Estimated by a model fitted to DFT

wurtzite GaN (P63mc), I on N's site next to interstitial C by ML-HSE06 (remark: shallow levels aren't counted) -> E$_c$ − ε(+2/+1) 1.46 eV
hexagonal La2O3 (P-3m1), As on O's site next to B on La's site by surrogate HSE06 -> pair binding energy ((As$_{O}$–B$_{La}$)$^{0}$ from As$_{O}^{0}$ + B$_{La}^{0}$, > 0 is attractive) 1.67 eV
zinc-blende ZnSe (F-43m), Ca on Zn's site next to O on Se's site by ML-predicted HSE06 -> pair binding energy (neutral pair from neutral constituents, > 0 is attractive) 0.63 eV
HfZrO$_4$ (No. 7), defect pair of substitutional In on the Hf site and H in an interstitial position, alloy in an ordered configuration by ML-estimated HSE06 -> pair binding energy ((In$_{Hf}$–H$_{i}$)$^{+1}$ from In$_{Hf}^{0}$ + H$_{i}^{+1}$, > 0 is attractive) 0.17 eV
cubic Sc$_2$O$_3$ (No. 206), defect pair of Fe in an interstitial position and Mn in an interstitial position by surrogate HSE06 -> pair binding energy ((Fe$_{i}$–Mn$_{i}$)$^{-1}$ from Fe$_{i}^{0}$ + Mn$_{i}^{-1}$, > 0 is attractive) 0.57 eV
monoclinic HfO2 (P21/c), vacancy of Hf next to interstitial Cu by ML-estimated HSE06 (remark: shallow levels aren't counted) -> ε(+1/−1) − E$_v$ 1.42 eV
wurtzite ZnO, V$_{Zn}$-mediated Lu$_{Zn}$ diffusion, 1- charge state by ML-estimated r2SCAN -> migration barrier 1.34 eV
cubic Y2O3 (Ia-3), Ga on Y's site next to Si on Y's site by surrogate HSE06 (remark: shallow levels aren't counted) -> ε(−1/−2) − E$_v$ 5.1 eV
alpha-Al2O3 (R-3c), Ta on Al's site next to a vacancy of O by estimated HSE06 -> pair binding energy (neutral pair from neutral constituents, > 0 is attractive) 1.8 eV
Cu$_2$O (No. 224), defect pair of substitutional Sc on the Cu site and substitutional Ti on the Cu site by surrogate HSE06 -> pair binding energy ((Sc$_{Cu}$–Ti$_{Cu}$)$^{+1}$ from Sc$_{Cu}^{0}$ + Ti$_{Cu}^{+1}$, > 0 is attractive) 0.29 eV
ZB GaAs, defect pair of substitutional Nb on the Ga site and Cr in an interstitial position by ML-HSE06 -> pair binding energy (Fermi energy at mid-gap, > 0 is attractive) 0.49 eV
zinc blende InP, V$_{In}$-mediated Nb$_{In}$ diffusion, 1- charge state by ML-r2SCAN -> migration barrier 1.76 eV